Approximate values from a learned model for possibly hypothetical materials (not calculations):

MnCu4F12 (space group I4/mmm) was studied in ML-r2SCAN meta-GGA, where its average volume per atom equals 12 Å³/atom.
Sr2IrTaO6 (space group Fm-3m) was studied in ML-r2SCAN meta-GGA, where its average volume per atom equals 13 Å³/atom.
Within ML-r2SCAN meta-GGA, Ba2Mg4AuSi3 (space group P-4m2) is found to have an average volume per atom of 24 Å³/atom.
Within ML-r2SCAN meta-GGA, AcIr2Zn4 (space group P42/mnm) is found to have an average volume per atom of 18 Å³/atom.